Within ML-r²SCAN, the (112) surface plane of Ta₄Zn₅ (space group I4/mmm, tetragonal) is found to have a work function of 4.14 eV.
YCuO₂(10-10) on monoclinic gallium oxide (100) was studied in ML-r²SCAN+rVV10 with HSE06 band edges, where its valence band lineup (film measured from the substrate) equals 2.05 eV.
CoGaSe₃ (space group Pnma, orthorhombic) was studied in ML-HSE06, where its estimated band-gap energy equals 1.62 eV.
Within ML-r²SCAN, OsRh2Ir3 (space group Cmmm) is found to have an estimated band-gap energy of 0.00 eV.
InAlAs₂(001) covered by trimolybdenum silicide was studied in ML-r²SCAN, where its specific interfacial energy equals 1.49 J/m².
The (10-1) surface plane of MgBi₂O₄ (space group C2/c, monoclinic) (from the bulk band edges) was studied in ML-r²SCAN, where its VBM depth below vacuum equals 5.40 eV.
Within ML-r²SCAN, Ti5Os2O2 (space group P4/mmm) is found to have a bulk modulus B of 227 GPa.
Be2Sn2AsP3 (space group C2) was studied in ML-r²SCANh, where its εs equals 11.5.